Estimates, from a fitted model

For each compound: ML-estimated thermal conductivity [W m⁻¹ K⁻¹]; ML-estimated polycrystalline shear modulus [GPa]; ML-estimated incompressibility [GPa]; ML-estimated highest phonon frequency [cm⁻¹]
BaBiFPbSe$_3$: 0.59, 20.8, 36.8, 227
BiCuF$_2$S: 0.92, 27.9, 65, 406
Lu$_3$O$_{12}$Sc$_5$: 6.2, 89, 177, 695
GaLi$_2$Sb$_2$: 2.64, 19.0, 35.0, 315
Ba0.18Sr0.82SnO3: 3.24, 92, 166, 757
AgAsO$_4$Pd$_2$: 2.62, 24.2, 83, 785
Cu$_2$I$_6$P$_4$Zn$_7$: 1.58, 20.3, 40.3, 337
Cs$_2$Ho$_2$O$_{17}$W$_4$Zn: 1.52, 38.1, 90, 951
Sc$_{0.9}$Yb$_{1.1}$Si$_2$O$_7$: 4.70, 69, 157, 1080
Cu$_3$VS$_{3.9}$Se$_{0.1}$: 4.08, 25.3, 48.0, 454
Mo$_{1.58}$Nb$_{0.001}$S$_{1.419}$: 7.7, 61, 125, 411
O$_7$Pt$_2$Y$_2$: 6.7, 91, 216, 691
KO$_8$ScW$_2$: 2.86, 25.4, 51, 971
Mg0.1Sn0.9O: 2.51, 24.7, 37.7, 598
trigonal CaF$_2$O$_6$S$_2$ (P-3): 1.65, 11.8, 19.6, 1239
cubic ClMn (F-43m): 2.77, 13.6, 26.9, 251
AsHo$_2$S: 23.4, 56, 90, 242
MgSn$_2$Tm$_2$: 16.5, 42.2, 65, 225
Ba$_2$O$_2$S$_3$Sb$_2$: 1.13, 19.5, 34.0, 670
tetragonal ClEu$_2$LaO$_4$ (P4/mmm): 3.52, 42.4, 92, 533
I$_3$LiTl$_2$: 0.279, 7.1, 16.1, 177
PrCrS3: 1.81, 49.8, 97, 373
CCdLi$_2$: 11.0, 37.3, 58, 761
Mo$_{0.929}$Co$_{0.019}$Sb$_{0.954}$Si$_{1.098}$: 8.4, 95, 140, 426